Surrogate-model predictions

surrogate r²SCAN+rVV10 gives P6422 TaSi2(0001) on F-43m VFeSb(100) (remark: this method failed a lab check: work of separation) a work of interfacial separation of 3.15 J m⁻².
surrogate r²SCAN+rVV10 gives cubic ThN(100) on cubic RuTe2(110) (remark: this method failed a lab check: work of separation) a work of interfacial separation of 1.87 J m⁻².
surrogate r²SCAN+rVV10 gives trigonal Ti6O(0001) on hexagonal TaB2(10-11) a work of interfacial separation of 4.32 J m⁻².
surrogate r²SCAN+rVV10 gives hexagonal Mo2GaC(0001) on FeB-type TiB(001) a work of interfacial separation of 5.32 J m⁻².
surrogate r²SCAN+rVV10 gives CuAu-type NbIr(100) on cubic Pd3Sn(100) a work of interfacial separation of 4.64 J m⁻².
surrogate r²SCAN+rVV10 gives orthorhombic YSi(010) on wurtzite-stannite Cu2HgSiS4(010) (remark: this method failed a lab check: work of separation) a work of interfacial separation of 1.48 J m⁻².
surrogate r²SCAN+rVV10 gives cubic BaSnO3(110) on rhombohedral InGaZnO4(11-20) a work of interfacial separation of 1.53 J m⁻².
surrogate r²SCAN+rVV10 predicts that cubic TiN(100) on cubic NaBr(100) (remark: this method failed a lab check: work of separation) has a work of interfacial separation of 0.42 J m⁻².
surrogate r²SCAN+rVV10 gives P63/mmc RhTe(10-10) on P-3m1 PtSe2(0001) a work of interfacial separation of 0.36 J m⁻².
surrogate r²SCAN+rVV10 gives face-centered cubic Pt(100) on tetragonal AcOBr(001) (remark: this method failed a lab check: work of separation) a work of interfacial separation of 0.71 J m⁻².
surrogate r²SCAN+rVV10 predicts that P-3m1 La2O2S(01-11) on Fdd2 Ba3P4(010) has a work of interfacial separation of 0.61 J m⁻².
surrogate r²SCAN+rVV10 gives hexagonal Ti2GaC(0001) on cubic Cu3Au(111) a work of interfacial separation of 4.13 J m⁻².
surrogate r²SCAN+rVV10 predicts that tetragonal Sn(110) on cubic Rb2O(111) (remark: this method failed a lab check: work of separation) has a work of interfacial separation of 0.45 J m⁻².
surrogate r²SCAN+rVV10 gives trigonal Ag2F(10-10) on corundum-type Cr2O3(01-12) (remark: this method failed a lab check: work of separation) a work of interfacial separation of 1.5 J m⁻².
surrogate r²SCAN+rVV10 predicts that orthorhombic NiSi(111) on hexagonal NiSb(10-11) has a work of interfacial separation of 3.14 J m⁻².
surrogate r²SCAN+rVV10 predicts that Fd-3m TiW(110) [bcc (110)] on I-42d AgGaTe2(101) (remark: this method failed a lab check: work of separation) has a work of interfacial separation of 2.27 J m⁻².
surrogate r²SCAN+rVV10 predicts that Fm-3m TaC(100) on P6/mmm TiB2(10-12) has a work of interfacial separation of 3.38 J m⁻².
surrogate r²SCAN+rVV10 predicts that cubic TiIr3(110) on cubic Sc3InN(110) has a work of interfacial separation of 4.07 J m⁻².
surrogate r²SCAN+rVV10 predicts that cubic CdTe(111)B on trigonal SrMg2N2(0001) has a work of interfacial separation of 0.82 J m⁻².
surrogate r²SCAN+rVV10 gives Fd-3m LaNi2(110) on Fm-3m Mg2Ge(110) (remark: this method failed a lab check: work of separation) a work of interfacial separation of 2.12 J m⁻².
surrogate r²SCAN+rVV10 gives Fm-3m Al(100) on Pnma BaCu2S2(100) (remark: this method failed a lab check: work of separation) a work of interfacial separation of 1.74 J m⁻².
surrogate r²SCAN+rVV10 predicts that body-centered cubic Ta(110) on cubic KBr(100) (remark: this method failed a lab check: work of separation) has a work of interfacial separation of 0.42 J m⁻².
surrogate r²SCAN+rVV10 gives Fm-3m NdTe(100) on P213 CoSi(110) a work of interfacial separation of 1.74 J m⁻².
surrogate r²SCAN+rVV10 gives hexagonal Hf5Al3N(10-10) on tetragonal BaNb7O9(001) a work of interfacial separation of 1.75 J m⁻².
surrogate r²SCAN+rVV10 gives hexagonal Ta3AlC2(0001) on A15 Cr3Si(111) a work of interfacial separation of 5.7 J m⁻².
surrogate r²SCAN+rVV10 gives tetragonal SnO2(110) on rhombohedral Y6WO12(01-12) a work of interfacial separation of 1.42 J m⁻².
surrogate r²SCAN+rVV10 gives cubic Mo3Ge(110) on orthorhombic LaYO3(100) (remark: this method failed a lab check: work of separation) a work of interfacial separation of 2.27 J m⁻².
surrogate r²SCAN+rVV10 predicts that Pm-3n Cr3Si(111) on P63/mmc Ti2AlC(0001) has a work of interfacial separation of 5.1 J m⁻².
surrogate r²SCAN+rVV10 gives Fm-3m KCl(100) on I41/amd YVO4(110) a work of interfacial separation of 0.35 J m⁻².
surrogate r²SCAN+rVV10 gives rhombohedral KLaS2(0001) on cubic ZnTe(111)A a work of interfacial separation of 0.29 J m⁻².
surrogate r²SCAN+rVV10 gives cubic Mg2Si(111) on hexagonal InN(0001)B a work of interfacial separation of 1.93 J m⁻².
surrogate r²SCAN+rVV10 predicts that cubic FeNi3(110) on hexagonal NbAu2(10-11) has a work of interfacial separation of 3.94 J m⁻².